Note: every value here is a machine-learned estimate of the named method's result; none was calculated or measured. Some random noise has been added.

Entry for an interstitial H atom at the interface between Os and Si(110) (remark: an idealized interface): surrogate r2SCAN segregation energy per atom (most stable interface position minus a position inside the semiconductor) = about -0.8 eV.
The surrogate r2SCAN+rVV10 prediction for the interfacial work of separation (both surfaces relaxed, impurity retained by the one that binds it more strongly) of the interface between Pd(001) and delafossite-type PdCoO2(01-12) containing B at a coverage of 0.56 ML (remark: this method has passed no lab check, and failed one on pairs that react) is 2.0 J/m².
The incremental interstitial binding energy obtained with surrogate HSE06 for an interstitial Al atom added to the dopant-decorated vacancy ZnV in Ge (Fd-3m) (remark: all defects neutral) is 5.0 eV.
Checked the surrogate r2SCAN interface segregation energy (lowest-energy interface site minus semiconductor bulk site) for an interstitial S atom at the amorphous In0.9P0.1O1.6/Si(001) interface (remark: an idealized interface; a learned potential made the glass) and got about -1.6 eV.
For reference, the surrogate r2SCAN relaxed separation work for an overlayer of Pd(111) on SiO2(101) (α-cristobalite structure) with N at 0.17 monolayer coverage at the buried interface (remark: not checked against measurements) is about 0.04 J/m².
Method: surrogate HSE06; property: pair binding energy (energy of the isolated neutral defects minus that of the neutral pair); structure: an interstitial Ta atom paired with Hf substituting for Ce at nearest-neighbour distance in fluorite CeO2; value: 1.4 eV.
